* GeHg2P4Si [I-4], vacant phosphorus site (Va_P), in the growth that favours it most: ML-r2SCAN with HSE06 band edges (remark: further charges may be stable) formation energy at the VBM for charge state +1 1.18 eV
* CdHg2S2Se [Cmc2_1], (100) surface, from the bulk band edges: ML-HSE electron affinity χ 5.16 eV
* Ca3Zn2Cu2Pd6Pt10 [P2]: ML-r²SCAN minimum plasma frequency 2.69 eV
* ordered Ca3As1.5P0.5 [P2_1/c]: ML-r2SCAN+rVV10 shifted to the HSE06 gap linear absorption coefficient (direct transitions, 589 nm) 2.2 per μm
* titanium niobium vanadium oxide (Ti2Nb4V4O11) [C2/m], at 300 K: ML-r2SCAN+U isochoric heat capacity Cv 2.86 MJ/(m³ K)
* intermetallic Co2Mg3 [I4/mmm]: ML-r2SCAN+rVV10 density ρ 3.98 g/cm³
* intermetallic Pd4Ru5Al [P4/mmm]: ML-r²SCAN C33 337 GPa
* O5Si2Sr [C2/c]: ML-r²SCAN incompressibility K 111 GPa